Approximate values: calculated results with some random noise added.

The CBO (PbO − BaS) for a film of PbO(100) on BaS(100), according to approximate r2SCAN+rVV10 with HSE06 band edges, is -0.59 eV.
Within the approximate r2SCAN+rVV10 with HSE06 band edges approximation, the CBO (TiCoSb − LaYO₃) for a film of TiCoSb(110) on LaYO₃(100) takes the value -1.58 eV.
Approximate r2SCAN+rVV10 with HSE06 band edges CBO (Nb₂O₅ − AlAs) for a film of Nb₂O₅(001) on AlAs(110): about -1.2 eV.
This section concerns a film of BaZnF₄(010) on Lu₂Sn₂O₇(110), whose CBO (BaZnF₄ − Lu₂Sn₂O₇) in approximate r2SCAN+rVV10 with HSE06 band edges is about 0.38 eV.
Estimated CBO (BaTiO₃ − SrCN₂) for a film of tetragonal BaTiO₃(110) on SrCN₂(01-12) (approximate r2SCAN+rVV10 with HSE06 band edges): about -1.79 eV.
Approximate r2SCAN+rVV10 with HSE06 band edges | Cmc21 BaZnF4(010) on Fd-3m Lu2Sn2O7(110) | CBO (BaZnF₄ − Lu₂Sn₂O₇) | 1.48 eV
For a system consisting of a film of LaOS(201) on SrHCl(001), the approximate r2SCAN+rVV10 with HSE06 band edges CBO (LaOS − SrHCl) is -1.3 eV.
Estimated CBO (CaCN₂ − PbTe) for a film of CaCN₂(01-12) on PbTe(110) (approximate r2SCAN+rVV10 with HSE06 band edges): about 3.25 eV.
Estimated CBO (PtS − GeTe) for a film of PtS(101) on rhombohedral GeTe(11-20) (approximate r2SCAN+rVV10 with HSE06 band edges): 0.03 eV.
When a film of Ca₃WO₆(10-1) on MgAl₂O₄(110) is treated with approximate r2SCAN+rVV10 with HSE06 band edges, the CBO (Ca₃WO₆ − MgAl₂O₄) is about -2.61 eV.
Evaluating the CBO (HfZrO₄ − MgTe₂) for P-1 HfZrO4(001) [baddeleyite (001)] on Pa-3 MgTe2(100) with approximate r2SCAN+rVV10 with HSE06 band edges gives 0.0 eV.
The value we adopt for the approximate r2SCAN+rVV10 with HSE06 band edges CBO (AgCoO₂ − MgSe) of a film of AgCoO₂(10-12) on MgSe(100) is about -1.01 eV.
We report the approximate r2SCAN+rVV10 with HSE06 band edges CBO (SrO₂ − InGaAs₂) for a film of SrO₂(001) on InGaAs₂(100) [zincblende (110)] as 2.91 eV.
Applied to a film of BaNiF₆(10-10) on monoclinic HfZrO₄(001) [ferroelectric hafnia (100)], approximate r2SCAN+rVV10 with HSE06 band edges gives the CBO (BaNiF₆ − HfZrO₄) as -4.46 eV.
With approximate r2SCAN+rVV10 with HSE06 band edges, the CBO (Ag₂O − NaI) for a film of Ag₂O(110) on NaI(100) is about -2.8 eV.
Based on approximate r2SCAN+rVV10 with HSE06 band edges, the CBO (Ga₂O₃ − Ca₃VN₃) for a film of rhombohedral Ga₂O₃(0001) on Ca₃VN₃(010) is estimated at about 0.1 eV.
Based on approximate r2SCAN+rVV10 with HSE06 band edges, the CBO (SrCN₂ − MoS₂) for a film of SrCN₂(01-12) on hexagonal MoS₂(0001) is estimated at 2.74 eV.
In approximate r2SCAN+rVV10 with HSE06 band edges, the CBO (MgMoO₄ − Si₃Ge) associated with C2/m MgMoO4(110) on P-4m2 Si3Ge(210) [diamond structure (310)] is about 1.38 eV.
